Calculated results with some random noise added

diamond cubic elemental silicon, Bi_Si-Al_Si pair
functional: approximate hybrid DFT (HSE06)
binding energy of the complex for p-type limit, E_F = E_v (positive means attraction): 0.7 eV

alpha-aluminum(III) oxide, Si_Al-C_Al pair
functional: approximate hybrid DFT (HSE06)
binding energy of the complex for C_Al^{-} + Si_Al^{+} ⇌ (C_Al-Si_Al)^{0} (positive means attraction): 0.9 eV